Surrogate-model predictions

{"compound": "Sb (0001) (R-3m)/HfO2 (100) (P4_2/nmc) stack", "method": "estimated r2SCAN+rVV10", "remark": "this method failed a lab check: work of separation", "work of separation [J/m²]": 0.51}
{"compound": "LiPd (0001) (P-6m2)/Mo5Ge3 (100) (I4/mcm) stack", "method": "estimated r2SCAN+rVV10", "work of separation [J/m²]": 2.48}
{"compound": "ZrO2 (101) (P4_2/nmc)/Ge2As2Te5 (0001) (P-3m1) stack", "method": "estimated r2SCAN+rVV10", "work of separation [J/m²]": 0.33}
{"compound": "Fd-3m LaRh2(110) on P63/mcm Ti5Si3(10-11)", "method": "estimated r2SCAN+rVV10", "work of separation [J/m²]": 4.02}
{"compound": "HoMg (100) (Pm-3m)/PdGe (011) (Pnma) stack", "method": "estimated r2SCAN+rVV10", "work of separation [J/m²]": 3.13}
{"compound": "I41/amd Sn(110) on P213 CoSi(111)", "method": "estimated r2SCAN+rVV10", "work of separation [J/m²]": 2.76}
{"compound": "Ni(111) on NbC(001) (rock salt structure)", "method": "estimated r2SCAN+rVV10", "remark": "this method has passed no lab check, and failed one on pairs that react", "work of separation [J/m²]": 3.14}
{"compound": "HfW2 (110) (Fd-3m)/TiSi2 (021) (Cmcm) stack", "method": "estimated r2SCAN+rVV10", "work of separation [J/m²]": 4.76}
{"compound": "MgAu (100) (Pm-3m)/Sb2S3 (100) (Pnma) stack", "method": "estimated r2SCAN+rVV10", "remark": "this method failed a lab check: work of separation", "work of separation [J/m²]": 1.67}
{"compound": "Ir (001)/Ni2Si (100) interface", "method": "estimated r2SCAN+rVV10", "remark": "this method has passed no lab check, and failed one on pairs that react", "work of separation [J/m²]": 4.65}
{"compound": "GaS (0001) (P6_3/mmc)/SrMg2Sb2 (0001) (P-3m1) stack", "method": "estimated r2SCAN+rVV10", "work of separation [J/m²]": 0.3}
{"compound": "P6/mmm ThNi2(10-11) on P4132 Ta3Al2C(100)", "method": "estimated r2SCAN+rVV10", "work of separation [J/m²]": 3.9}